Rough figures, taken from calculations and perturbed at random.

The short answer is that the approximate r2SCAN+rVV10 with HSE06 band edges valence offset (film less substrate) for a hexagonal CdSe(10-10)/hexagonal WS<sub>2</sub>(0001) stack is about -0.56 eV.
Applied to a S<sub>C</sub>-S<sub>C</sub> pair in diamond (C), approximate r2SCAN meta-GGA gives the binding energy (positive if they attract) (S_C(+1) + S_C(+1) → S_C–S_C(+2)) as about -0.11 eV.
Going by approximate r2SCAN+rVV10 with HSE06 band edges, the conduction offset (film less substrate) for a cubic C(100)/polar orthorhombic ZrO<sub>2</sub>(100) stack should be 3.29 eV.
Here the electron barrier from the first layer into the second for the junction between Al<sub>0.4375</sub>In<sub>0.5625</sub>P and InAs on InP(001) is given by approximate HSE06 with spin–orbit coupling as -0.8 eV.
In this work, the shift of the electron barrier for B_Si at the a-Zr<sub>0.50</sub>Si<sub>0.50</sub>/Si contact (sample 3, plane 1, site 2, neighbours: 1 Zr, 3 Si) at the approximate r2SCAN (Ansatz, unrelaxed) level is about 0.24 eV.
Estimated hole barrier from the lower sheet into the upper for GaTe on HfSSe (remark: this method failed a lab check: barrier for holes) (approximate r2SCAN+rVV10 with HSE06 band edges): about -0.54 eV.
The short answer is that the approximate HSE06 hybrid DFT migration barrier (along [0 1 0]) for vacancy-mediated Zr diffusion on the Ga sublattice in Ga<sub>2</sub>O<sub>3</sub> (No. 12, β-phase, q=-2) (remark: r2SCAN's barrier changed by -0.36 eV from the smaller supercell to the larger, so it may not be converged in the cell's size) is about 2.04 eV.
